Neural-network predictions (not calculations)

Compound & Functional & Remark & Work per unit area to separate the interface without relaxation [J/m^2] \\
\hline
Y₃Cr–amorphous SiO₂ interface & ML-DFT (r2SCAN) & a learned potential made the glass & 3.39 \\
crystalline Pt₃OsC₄–amorphous HfO₂ interface & ML-DFT (r2SCAN) & a learned potential made the glass & 1.85 \\
crystalline Nb₃Pt–amorphous ZrO₂ interface & ML-DFT (r2SCAN) & a learned potential made the glass & 3.56 \\
Cu₃La–amorphous SiO₂ interface & ML-DFT (r2SCAN) & a learned potential made the glass & 1.94 \\
crystalline Tl₃TaN₄–amorphous ZrO₂ interface & ML-DFT (r2SCAN) & a learned potential made the glass & 1.38 \\
crystalline MoPtN₂–amorphous ZrO₂ interface, interfacial oxygen 2 nm⁻² & ML-DFT (r2SCAN) & a learned potential made the glass & 3.09 \\
TiNi–amorphous HfO₂ interface & ML-DFT (r2SCAN) & a learned potential made the glass & 3.43 \\
Ni₃Ru–amorphous ZrO₂ interface & ML-DFT (r2SCAN) & a learned potential made the glass & 1.98 \\
crystalline NbTaN2 on amorphous ZrO2 & ML-DFT (r2SCAN) & a learned potential made the glass & 2.14 \\
largely disordered PtTl on amorphous HfO2 & ML-DFT (r2SCAN) & a learned potential made the glass & 0.58 \\
Al3Ir on amorphous ZrO2 with 2 O/nm² between them & ML-DFT (r2SCAN) & a learned potential made the glass & 3.12 \\
WHf–amorphous ZrO₂ interface & ML-DFT (r2SCAN) & a learned potential made the glass & 4.10 \\